BiSb3S6 (R-3m), S diffusing interstitially, path: the easiest
functional: ML-r2SCAN+rVV10 on a learned potential's paths
migration energy: 0.49 eV

crystalline MoNbC2 gate electrode on HfSiO4
functional: ML-r²SCAN
remark: a learned potential made the glass
work of adhesion W_ad for rigid separation: 0.85 J/m2

PbRb2F6 (P-3m1), vacant F site
functional: ML-r2SCAN with HSE06 band edges
remark: further charges may be stable
donor level (+/0) above E_v: 3.98 eV

RhTi on amorphous ZrO2 with 2 O/nm² between them
functional: ML-r²SCAN
remark: a learned potential made the glass; this method failed a lab check
EWF: 3.93 eV

Cr4Au (I4/m)
functional: ML-r2SCAN+rVV10
formation enthalpy: 0.06 eV per atom

Al2Ru2CaB(105) surface (P4/mmm)
functional: ML-r²SCAN
surface energy: 1.76 J/m2

Be10H14F2MnN2O2 (P-1)
functional: ML-r2SCAN+rVV10
bulk modulus B_0: 36.1 GPa

Zn2OsBa3KGe3O14 (P2_1)
functional: ML-r²SCAN
G-modulus: 32.3 GPa

Sc3PdGeIn3 (P-6)
functional: ML-r²SCAN
estimated energy band gap: 0.00 eV

Ba6ZrO8 (Fm-3m), O vacancy
functional: ML-HSE06
remark: further charges may be stable
donor level (+/0) above E_v: 3.83 eV

ZrBeMgO4(110) surface (Imma), from the bulk band edges
functional: ML-HSE06
ionization energy: 6.88 eV

Os (0001)/fluorite-type PbF2 (111) stack
functional: ML-r2SCAN+rVV10 with HSE06 band edges
Schottky barrier height for electrons: 2.59 eV

Cu4SeS5 (I4/m), neutral vacant S site, S-rich
functional: ML-r2SCAN+rVV10
defect formation enthalpy ΔH_f: 0.59 eV

Ca3MoNbP5 (P3m1)
functional: ML-r2SCAN+rVV10
formation enthalpy: -1.01 eV per atom

In0.625Ga0.375P/In0.125Al0.875P on InP(001)
functional: ML-HSE06+SOC
remark: this method failed a lab check
electron barrier from In0.625Ga0.375P into In0.125Al0.875P: -0.01 eV

Mg7BiLiN3O16 (P2)
functional: ML-r²SCAN
bulk modulus B_0: 106 GPa

Mg4Sn2PtO10 (P21/c)
functional: ML-r²SCAN
estimated energy band gap: 2.47 eV

a-Zr0.7Al0.14Hf0.1Y0.06O1.9
functional: ML-r2SCAN+rVV10
remark: a learned potential made the glass
dens.: 5.67 g/cm3

MoRh3 contact to c-BN (110)
functional: ML-r2SCAN with HSE06 band edges
remark: this method failed a lab check
Schottky barrier height for electrons: 3.09 eV

amorphous Ca46Si44B10 oxide
functional: ML-r2SCAN+rVV10
remark: a learned potential made the glass
E_form: -3.14 eV per atom

Sr impurity in Cu at T = 850 K
functional: ML-r²SCAN
ΔG_seg (bulk → GB): -1.93 eV

Al3Ir2La5 (Cmcm), Al–Ir antisite pair, charge: 0
functional: ML-r²SCAN
energy cost of swapping two nearby atoms: 0.86 eV

F-43m CuCl(110) on P21/c TaON(11-1)
functional: ML-r2SCAN+rVV10
remark: this method failed a lab check
work of separation (WoS): 0.75 J/m2

crystalline Be3SnN4 gate electrode on HfO2, with 7 O/nm² at the interface
functional: ML-r²SCAN
remark: a learned potential made the glass; this method failed a lab check
EWF: 4.67 eV

Fe3Si contact to H-terminated diamond (100)
functional: ML-r2SCAN with HSE06 band edges
remark: this method failed a lab check
Schottky barrier height for electrons: 4.91 eV

IrFeSrAs2 (I-4m2), neutral vacant Sr site, Sr-rich
functional: ML-r²SCAN
defect formation enthalpy ΔH_f: 3.02 eV

Pt2Sn3 on AlGaN2(000-1)
functional: ML-r2SCAN with HSE06 band edges
remark: this method failed a lab check
Schottky barrier height for electrons: 2.58 eV

Al2ZnBaS5 (P2_1)
functional: ML-r²SCAN
G-modulus: 21.1 GPa

InAs1−xSbx (x = 0.3125)/InAs1−xPx (x = 0.75) heterojunction, (001) orientation, at the in-plane lattice constant of InP
functional: ML-HSE06+SOC
remark: this method failed a lab check
hole barrier from InAs0.6875Sb0.3125 into InAs0.25P0.75: 0.85 eV

Hf2SrO5 (C2/m), Sr-site Li
functional: ML-HSE06
remark: further charges may be stable
acceptor level (0/-) above E_v: 0.78 eV

Au2ZnMg5 (Cmcm)
functional: ML-r²SCAN
estimated energy band gap: 0.00 eV

NiSb2 contact to AlP (001)
functional: ML-r2SCAN with HSE06 band edges
remark: this method failed a lab check
Schottky barrier height for electrons: 0.87 eV